These calculated values have been blurred a little, so none is exact

Compound	Symmetry	Case	Functional	Remark	Result
Y3Al5O12	Ia-3d	Mo interstitial carrying total charge +3, garnet, unpaired electrons: 3	approximate r2SCAN	-	energy barrier for diffusion (excluding formation) (in all three dimensions) 1.54 eV
wurtzite GaN	-	Zr_int with charge +4	approximate HSE06	In r2SCAN a form with the displaced host atom further from the guest, or the host further rearranged, lies up to 0.2 eV below the lowest compact form	migration barrier (within the (0 0 1) plane) 1.37 eV
wurtzite AlN	P63mc	single Ge atom replacing Al with a single C atom replacing N as its nearest neighbour	approximate HSE06	-	binding energy of the neutral pair 5.01 eV
β-Ga2O3	-	Si on the Ga sublattice and a vacancy on the Ga sublattice on neighbouring sites	approximate HSE06	Si_Ga–v_Ga can rearrange into a lower defect; v_Ga can rearrange into a lower defect	binding energy with pair and constituents neutral 2.74 eV